Rough figures, taken from calculations and perturbed at random

At the approximate DFT-HSE06 level, a sodium-for-zinc substitution next to a sulfur-for-oxygen substitution (Na_Zn–S_O) in ZnO (remark: a level of Na_Zn may be missing; the host may rearrange around S_O(+2)) shows an association energy for Na_Zn⁻ + S_O²⁺ + 2 h⁺ ⇌ (Na_Zn-S_O)³⁺ (energy released on pairing) of 3.08 eV. According to approximate DFT-HSE06, a cadmium-for-gallium substitution next to a gallium self-interstitial (Cd_Ga–Ga_i) in GaN has an association energy for p-type limit, E_F = E_v (energy released on pairing) of 2.09 eV. According to approximate DFT-HSE06, Cu on Ga's site next to Mg on Ga's site in zinc-blende GaAs (space group F-43m) has an association energy for Cu_Ga⁻ + Mg_Ga⁻ ⇌ (Cu_Ga-Mg_Ga)²⁻ (energy released on pairing) of 0.08 eV. At the approximate DFT-HSE06 level, In on Hf's site next to interstitial Li in monoclinic HfO2 (space group P21/c) shows an association energy for In_Hf⁻ + Li_i⁺ ⇌ (In_Hf-Li_i)⁰ (energy released on pairing) of 0.13 eV. According to approximate DFT-HSE06, an oxygen vacancy next to an oxygen vacancy (V_O–V_O) in zircon-type HfSiO4 has an association energy for V_O²⁻ + V_O²⁻ ⇌ (V_O-V_O)⁴⁻ (energy released on pairing) of 0.36 eV. According to approximate DFT-HSE06, a gallium-for-zirconium substitution next to a tantalum-for-zirconium substitution (Ga_Zr–Ta_Zr) in m-ZrO2 (remark: some electrons of Ga_Zr–Ta_Zr(-3) may be the host's own) has an association energy for Ga_Zr⁻ + Ta_Zr⁰ + 2 e⁻ ⇌ (Ga_Zr-Ta_Zr)³⁻ (energy released on pairing) of -0.12 eV. At the approximate DFT-HSE06 level, a carbon-for-aluminum substitution next to a titanium-for-aluminum substitution (C_Al–Ti_Al) in sapphire (Al2O3) (remark: C_Al–Ti_Al(0) has rearranged away from the named sites) shows an association energy for neutral pair from neutral constituents (energy released on pairing) of 0.94 eV. At the approximate DFT-HSE06 level, a nitrogen-for-selenium substitution next to a nitrogen-for-selenium substitution (N_Se–N_Se) in 2H-WSe2 (remark: N_Se–N_Se(-1) has its parts in two layers) shows an association energy for N_Se⁻ + N_Se⁰ ⇌ (N_Se-N_Se)⁻ (energy released on pairing) of -0.17 eV. At the approximate DFT-HSE06 level, a magnesium-for-hafnium substitution next to an yttrium-for-hafnium substitution (Mg_Hf–Y_Hf) in HfZrO4 (space group Pc) (an ordered alloy) (remark: Mg_Hf–Y_Hf(-3) can rearrange into a lower defect; Mg_Hf–Y_Hf can rearrange into a lower defect) shows an association energy for n-type limit, E_F = E_c (energy released on pairing) of -0.35 eV. At the approximate DFT-HSE06 level, a zinc-for-aluminum substitution next to a hydrogen interstitial defect (Zn_Al–H_i) in AlN shows an association energy for n-type limit, E_F = E_c (energy released on pairing) of -0.57 eV. According to approximate DFT-HSE06, a tungsten-for-indium substitution next to a gallium vacancy (W_In–V_Ga) in InGaZnO4 (space group P2/m) (an ordered alloy) (remark: W_In–v_Ga can rearrange into a lower defect; v_Ga can rearrange into a lower defect) has an association energy for W_In²⁺ + V_Ga³⁻ ⇌ (W_In-V_Ga)⁻ (energy released on pairing) of 2.02 eV. At the approximate DFT-HSE06 level, an aluminum-for-silicon substitution next to a phosphorus-for-carbon substitution (Al_Si–P_C) in 4H-SiC (space group P6_3mc) shows an association energy for n-type limit, E_F = E_c (energy released on pairing) of 0.36 eV. At the approximate DFT-HSE06 level, Mg on B's site next to Si on B's site in h-BN (space group P63/mmc) shows an association energy for Mg_B⁰ + Si_B⁺ ⇌ (Mg_B-Si_B)⁺ (energy released on pairing) of 0.74 eV. At the approximate DFT-HSE06 level, an yttrium vacancy next to a hydrogen interstitial defect (V_Y–H_i) in bixbyite Y2O3 (remark: the host may rearrange around v_Y–H_i(+1)) shows an association energy for V_Y⁰ + H_i⁺ ⇌ (V_Y-H_i)⁺ (energy released on pairing) of 1.29 eV. At the approximate DFT-HSE06 level, an iron-for-gallium substitution next to a hydrogen interstitial defect (Fe_Ga–H_i) in monoclinic Ga2O3 shows an association energy for Fe_Ga⁻ + H_i⁺ ⇌ (Fe_Ga-H_i)⁰ (energy released on pairing) of 0.69 eV. At the approximate DFT-HSE06 level, a substitutional gallium dopant next to a substitutional nitrogen dopant (Ga_Si–N_Si) in Si shows an association energy for E_F = E_v + E_g/2 (energy released on pairing) of 1.17 eV. According to approximate DFT-HSE06, an oxygen interstitial defect next to an oxygen interstitial defect (O_i–O_i) in zinc-blende SiGe (an ordered alloy) has an association energy for E_F = E_v + E_g/2 (energy released on pairing) of 0.66 eV. According to approximate DFT-HSE06, an oxygen-for-phosphorus substitution next to a hydrogen interstitial defect (O_P–H_i) in GaP has an association energy for E_F = E_v + E_g/2 (energy released on pairing) of 1.89 eV. At the approximate DFT-HSE06 level, a carbon-for-oxygen substitution next to a fluorine-for-oxygen substitution (C_O–F_O) in bixbyite In2O3 (space group Ia-3) (remark: C_O–F_O(+7) may not be converged; C_O(+6) may not be converged) shows an association energy for C_O⁶⁺ + F_O⁺ ⇌ (C_O-F_O)⁷⁺ (energy released on pairing) of -1.8 eV. According to approximate DFT-HSE06, a chlorine-for-oxygen substitution next to an oxygen vacancy (Cl_O–V_O) in Cu2O (space group Pn-3m) has an association energy for Cl_O⁺ + V_O⁰ ⇌ (Cl_O-V_O)⁺ (energy released on pairing) of 0.58 eV. At the approximate DFT-HSE06 level, an oxygen-for-phosphorus substitution next to a sulfur-for-phosphorus substitution (O_P–S_P) in InP (remark: the host may rearrange around O_P–S_P(0)) shows an association energy for n-type limit, E_F = E_c (energy released on pairing) of 0.81 eV. At the approximate DFT-HSE06 level, a substitutional gallium dopant next to a lithium interstitial defect (Ga_Ge–Li_i) in Ge shows an association energy for Ga_Ge⁻ + Li_i⁺ ⇌ (Ga_Ge-Li_i)⁰ (energy released on pairing) of 0.27 eV. At the approximate DFT-HSE06 level, F on O's site next to interstitial H in rutile GeO2 (space group P42/mnm) shows an association energy for F_O⁺ + H_i⁺ ⇌ (F_O-H_i)²⁺ (energy released on pairing) of -0.34 eV. At the approximate DFT-HSE06 level, a carbon-for-silicon substitution next to a germanium-for-silicon substitution (C_Si–Ge_Si) in β-Si3N4 shows an association energy for C_Si⁰ + Ge_Si⁰ ⇌ (C_Si-Ge_Si)⁰ (energy released on pairing) of -0.21 eV. According to approximate DFT-HSE06, a boron-for-silicon substitution next to a boron-for-silicon substitution (B_Si–B_Si) in alpha-quartz SiO2 (remark: the host may rearrange around B_Si–B_Si(0)) has an association energy for B_Si⁰ + B_Si⁰ ⇌ (B_Si-B_Si)⁰ (energy released on pairing) of 2.44 eV. At the approximate DFT-HSE06 level, a hydrogen interstitial defect next to a hydrogen interstitial defect (H_i–H_i) in rhombohedral LaAlO3 (space group R-3c) shows an association energy for E_F = E_v + E_g/2 (energy released on pairing) of -0.25 eV.